Task: estimate the ML-r2SCAN+rVV10 with HSE06 band edges result for single-layer MoSi2N4 on a Cu(100) electrode (remark: this method failed a lab check).
Answer: E_c − E_F at the interface 0.1 eV

Q: What does ML-DFT-r2SCAN give for PtSn on InP(001)?
A: The interface energy per unit area is 0.8 J m-2.

Task: estimate the ML-r2SCAN+rVV10 result for Na3LiCoTeO6 (#11) (remark: without LO-TO splitting).
Answer: highest phonon wavenumber at q = 0 (without LO–TO splitting) 693 cm^-1

Task: estimate the ML-DFT-r2SCAN result for La2Rh2Ga (#64).
Answer: B_0 87 GPa

Q: What does ML-r2SCAN+U give for Tl4Mn7(PO4)6 (#8)?
A: The B_0 is 55 GPa.

Q: What does ML-r2SCAN with HSE06 band edges give for Nb_{i} in gallium niobate (#13) (remark: further charges may be stable)?
A: The acceptor level (0/1-) above E_v is 4.0 eV.

Q: What does ML-DFT-r2SCAN give for MgZn2As2 (P42/nmc) (at 300 K)?
A: The isotope-pure lattice thermal conductivity (LTC) is 1.6 W m⁻¹ K⁻¹.

Q: What does ML-r2SCAN+D4 give for Zn4SeS3 (P-1)?
A: The direction-averaged phonon thermal conductivity of the isotopically pure crystal at room temperature from the Boltzmann transport equation with r2SCAN is 15 W m⁻¹ K⁻¹.

Q: What does ML-r2SCAN+rVV10 give for neutral V_{Pr} in Pr3CI5 (#12) (Pr-rich)?
A: The formation enthalpy is 3.1 eV.

Q: What does ML-r2SCAN+rVV10 give for amorphous Se-Ge-S (32 at.% Ge and 11 at.% S, balance Se) (remark: a learned potential made the glass)?
A: The material density is 3.9 g/cm3.

Q: What does ML-DFT-r2SCAN give for the (10-12) face of Ta3GeC2 (#194)?
A: The E_surf is 1.9 J m-2.

Q: What does ML-DFT-r2SCAN give for amorphous Ni-W-Si-P (13 at.% W, 5 at.% Si and 2 at.% P, balance Ni) (remark: a learned potential made the glass; the modulus is about 15% above a fully relaxed glass's)?
A: The Young's modulus of elasticity is 142 GPa.

Q: What does ML-r2SCAN with HSE06's shift give for amorphous W-La-O (cation ratio W:La = 69:31) (remark: a learned potential made the glass; this method failed a lab check)?
A: The estimated Tauc gap energy E_T is 4.4 eV.

Task: estimate the ML-DFT-r2SCAN result for the (101) face of MoPt2 (#71).
Answer: vacuum work function 5.2 eV

Task: estimate the ML-DFT-r2SCAN result for PrNb2O6Cl (#46).
Answer: conduction-band effective mass 1.2 m₀

Q: What does ML-BEEF-vdW, on RPBE's structures give for the (010) face of Ag2ZnLi2S5 (#8)?
A: The S adsorption energy (BEEF-vdW) is 0.2 eV.